Estimates, from a fitted model

The ML-estimated hardness of B₀.₄Mn₂.₆₆P₁.₆Rh₅ is 8.6 gigapascals (room temperature).
By comparison, the ML-estimated volume per atom of K₃InW₄O₁₅ is 14.9 Å³.
The reference value for the ML-estimated elastic constant C12 of Mg₃Ga₂Si₃O₁₂ is 100 GPa.
fwiw the ML-estimated E_g of LiPO₂ is 6.93 eV
Keep in mind that the ML-estimated enthalpy of formation of Na₂SeS₄ is -0.65 eV/atom.
Te0.6Sr0.4O (room temperature) — ML-estimated bandgap: 1.42 eV
entry: EuGa₂O₄ | ML-estimated band-gap energy | 1.7 eV
cesium magnesium tribromide's ML-estimated band gap is 6.62 eV.